ML estimates for materials that may not exist:

When Al2TePoCl2 (Cm) is calculated with ML-r²SCAN+rVV10, the E_f is -1.0 eV/atom. We ran ML-r2SCAN meta-GGA on orthorhombic ScLaO3 (Pcca, no. 54) and found that its electron band mass is 1.2 m0. We ran ML-r²SCAN+rVV10 on orthorhombic BiRh3Te2 (Cmcm, no. 63) and found that its plasma frequency ωp is 3.8 eV. When Li on GaN(0001) is calculated with ML-r²SCAN with HSE06 band edges (remark: this method failed a lab check), the electron injection barrier is 0.4 eV. When CdZr3O (Pm-3m) is calculated with ML-r2SCAN meta-GGA, the predicted band gap is 0.0 eV. When MoSSe monolayer (Se side down) supported on Al(111) is calculated with ML-r²SCAN+rVV10 with HSE06 band edges (remark: this method failed a lab check), the electron injection barrier is 0.7 eV. When a-Ta-Hf-Zr-O (cation ratio Ta:Hf:Zr = 51:35:14) is calculated with ML-r²SCAN+rVV10 (remark: a learned potential made the glass), the mass density ρm is 8.0 g/cc. We ran ML-r2SCAN meta-GGA on Y5Si2Sb (I4/mcm) and found that its predicted band gap is 0.0 eV. We ran ML-r²SCAN+rVV10 on a film of V(110) on Li2SiO3(100) (lithium metasilicate structure) (remark: this method failed a lab check) and found that its reversible work per unit area to separate the interface into two free surfaces is 0.8 J m-2. When YAc3Be4O10 (P1) is calculated with ML-r2SCAN meta-GGA, the electronic dielectric constant is 4.0. We ran ML-r2SCAN meta-GGA on trigonal CoIrAl2 (P-3m1, no. 164) and found that its incompressibility is 200 GPa. When GeAsSe(001) (Pnna) on Ge2Sb2Te5(0001) (P-3m1) is calculated with ML-r²SCAN+rVV10 with HSE06 band edges, the band offset VBM(GeAsSe) − VBM(Ge2Sb2Te5) is -1.4 eV. We ran ML-r²SCAN with HSE06 band edges on interstitial Ga in Ga2SiS3 (Cmc21) (in the growth that favours it most) (remark: further charges may be stable) and found that its midgap formation energy is 1.7 eV. When a vacant O site in monoclinic GeO2 (germanium dioxide) (P21/c, no. 14) (defect formation energy minimized over growth conditions) is calculated with ML-r²SCAN with HSE06 band edges (remark: further charges may be stable), the midgap formation energy is 0.4 eV. We ran ML-r²SCAN+U on tetragonal Mg2CuTeO6 (I4/m, no. 87) and found that its incompressibility is 143 GPa. When interstitial H in Cu2ZrO4 (I4/mmm) is calculated with an ML model of the study of a defect (r²SCAN, against HSE06's band edges) (remark: further charges may be stable), the ΔHf of the defect at EF = E_VBM + Eg/2 in its most favorable growth limit is 0.3 eV.